Surrogate-model predictions

Formula & Symmetry & Case & Theory & Result \\
\hline
ZnSe & F-43m & Zr on interstitial sites in charge state 0, zinc-blende & estimated r2SCAN & kinetic barrier to long-range diffusion 1.16 eV \\
ZnTe & - & Sc on Zn moving with a neighbouring V_Zn [-1], zinc-blende & ML-estimated r2SCAN & energy barrier for diffusion (excluding formation) 1.32 eV \\
BeO & - & In_Be-V_Be pair in the -3 charge state, wurtzite & ML-r2SCAN & migration enthalpy 2.22 eV \\
Al2O3 & R-3c & nitrogen migration by the interstitial mechanism, corundum, charge +1 & ML-estimated r2SCAN & kinetic barrier to long-range diffusion 2.65 eV \\
zinc-blende BAs & - & Zr_int [+4] & ML-predicted HSE06 & hopping barrier for long-range diffusion 2.88 eV \\
In2O3 & Ia-3 & interstitial carbon diffusion, bixbyite, charge 0 & ML-predicted r2SCAN & kinetic barrier to long-range diffusion 2.07 eV \\
SnO & P4/nmm & Co migration by the interstitial mechanism, tetragonal, charge +1 & surrogate r2SCAN & migration barrier 0.72 eV \\
SiC & P63mc & +1 state of the S interstitial, 4H & surrogate HSE06 & long-range migration barrier 1.98 eV \\
garnet Y3Al5O12 & - & interstitial As atoms [+3] & ML-r2SCAN & migration barrier 1.3 eV \\
HfO2 & Pca21 & N migration by the interstitial mechanism, polar orthorhombic, charge +1 & ML-predicted r2SCAN & rate-limiting migration barrier 1.28 eV \\
Si2N2O & - & mobile interstitial Ru, q = +1, orthorhombic & ML-r2SCAN & activation energy for migration 0.59 eV \\
La2O3 & - & Se atom at an interstitial site carrying total charge 0, hexagonal & ML-predicted r2SCAN & long-range migration barrier 0.75 eV \\
rhombohedral LaAlO3 & - & interstitial Be carrying total charge +2 & ML-estimated HSE06 & migration barrier 1.38 eV \\
Nb & - & Ca_Nb–V_Nb complex, bcc & estimated r2SCAN & migration barrier 1.21 eV \\
ZrO2 & P42/nmc & vacancy-mediated Si diffusion, tetragonal, on Zr's site, paired with a vacancy of Zr, charge -4 & estimated r2SCAN & hopping barrier for long-range diffusion 3.38 eV \\
diamond & - & interstitially diffusing As in the +1 charge state & ML-estimated HSE06 & activation energy for migration 4.18 eV \\
LiTaO3 & R3c & mobile interstitial B in the +1 charge state, rhombohedral & ML-predicted HSE06 & migration energy 1.24 eV \\
zinc-blende GaP & - & +1 state of mobile interstitial Mo & ML-predicted r2SCAN & migration barrier 1.08 eV \\
Ge & Fd-3m & vacancy-mediated selenium diffusion, diamond-cubic, on Ge's site, paired with a vacancy of Ge, charge +1 & ML-r2SCAN & migration enthalpy 1.34 eV \\
GeO2 & P3121 & interstitial Cr diffusion, α-quartz, charge 0 & ML-estimated r2SCAN & activation energy for migration 1 eV \\
bulk 2H-WSe2 & - & Fe in interstitial configuration in charge state +2 & ML-r2SCAN & migration enthalpy 0.98 eV \\
CoSi2 & - & La(Co) diffusing via V(Co), fluorite-type & ML-estimated r2SCAN & diffusion barrier 3.16 eV \\
MgO & - & substitutional Se on the O sublattice diffusing with a O vacancy [+2], rock-salt & ML-estimated r2SCAN & diffusion barrier 2.83 eV \\
CdTe & F-43m & Ar migration by the interstitial mechanism, zinc-blende, charge 0 & ML-predicted r2SCAN & migration enthalpy 0.74 eV \\
ZnO & P63mc & interstitial Si atom in the +2 charge state, wurtzite & ML-estimated HSE06 & kinetic barrier to long-range diffusion 1.04 eV \\
GaSb & F-43m & vacancy-mediated silicon diffusion, zinc-blende, on Ga's site, paired with a vacancy of Ga, charge -2 & estimated r2SCAN & diffusion barrier 1.86 eV \\
YOF & - & N interstitial with charge -1, rhombohedral & surrogate HSE06 & energy barrier for diffusion (excluding formation) 1.67 eV \\
Si & Fd-3m & boron hopping via vacancies, diamond-cubic, on Si's site, paired with a vacancy of Si, charge -2 & ML-predicted HSE06 & hopping barrier for long-range diffusion 2.3 eV \\
zircon, ZrSiO4 & - & Ge interstitial carrying total charge 0 & ML-r2SCAN & energy barrier for diffusion (excluding formation) 0.38 eV \\
TiC & Fm-3m & W migration by the vacancy mechanism, rock-salt, on Ti's site, paired with a vacancy of Ti & ML-predicted r2SCAN & activation energy for migration 5.68 eV \\
InP & F-43m & vacancy-mediated C diffusion, zinc-blende, on P's site, paired with a vacancy of P, charge 0 & ML-estimated r2SCAN & long-range migration barrier 2.24 eV \\
zinc-blende ZnS & - & N substituting S and migrating via a S vacancy carrying total charge +1 & ML-estimated r2SCAN & migration barrier 2.02 eV \\